Machine-learning estimates, not calculations

| Crystal | Space group | System | Method | Remark | Result |
|---|---|---|---|---|---|
| aluminum(III) oxide | R3̄c, no. 167 | migration of the silicon interstitial, corundum, q = +2 | ML-HSE | - | migration barrier 2.61 eV |
| monoclinic HfO2 | P21/c | Sn on Hf's site next to interstitial N | ML-HSE | shallow levels aren't counted | (+2/+3) level's depth below the conduction band minimum 4.5 eV |
| ZB indium monophosphide | - | Y_In-Ca_In associate | ML-predicted HSE | - | E_bind (> 0 is attractive) for neutral defects -0.04 eV |
| h-BN | P63/mmc | Al on B's site next to interstitial vanadium (V, which isn't a vacancy) | ML-predicted HSE | - | E_bind (> 0 is attractive) for Al_B⁰ + vanadiumᵢ⁺² ⇌ (Al_B–vanadiumᵢ)⁺² 0.51 eV |
| 2H-moly disulfide | P6₃/mmc, no. 194 | Cuᵢ-C_S associate | estimated HSE | - | E_bind (> 0 is attractive) for C_S⁻¹ + Cuᵢ⁰ ⇌ (C_S–Cuᵢ)⁻¹ 1.96 eV |
| monoclinic ZrO2 | P21/c | Se on O's site next to a vacancy of O | ML-predicted HSE | shallow levels aren't counted | (+2/+4) level relative to the valence band maximum 1.32 eV |
| β-trisilicon tetranitride | P6₃/m, no. 176 | Zn_Si-Se_N associate | estimated HSE | - | E_bind (> 0 is attractive) for Se_N⁺¹ + Zn_Si⁻² ⇌ (Se_N–Zn_Si)⁻¹ 1.92 eV |
| ordered Hf₀.₅Zr₀.₅O₂ | Pc, no. 7 | v_Hf-Mg_Zr associate, an ordered alloy | surrogate HSE | - | E_bind (> 0 is attractive) for Mg_Zr⁻¹ + v_Hf⁰ ⇌ (Mg_Zr–v_Hf)⁻¹ 1.19 eV |
| Ge | Fd-3m | Ag migration by the vacancy mechanism, diamond-cubic, on Ge's site, paired with a vacancy of Ge, charge -2 | estimated r²SCAN | - | migration barrier 1.11 eV |
| 2H-WSe2 | P63/mmc | S on Se's site next to interstitial O | ML-HSE | - | E_bind (> 0 is attractive) for S_Se⁰ + Oᵢ⁻² ⇌ (S_Se–Oᵢ)⁻² 0.19 eV |
| germanium(IV) oxide | P4₂/mnm, no. 136 | migration of the sulfur interstitial, rutile, q = +2 | surrogate HSE | - | migration barrier 1.57 eV |
| zinc-blende gallium monoarsenide | F4̄3m, no. 216 | v_As-I_As associate | surrogate HSE | - | E_bind (> 0 is attractive) for Fermi level at the valence band maximum -0.24 eV |